crystal & space group & system & theory & lattice thermal conductivity in 100 nm grains [W/(m K)] \\
\hline
copper tungsten sulfide & #121 & temperature: 300 K & ML-r²SCAN+rVV10 & 4.4 \\
Cl$_{3}$CuFGa & #1 & temperature: 300 K & ML-r²SCAN+rVV10 & 0.64 \\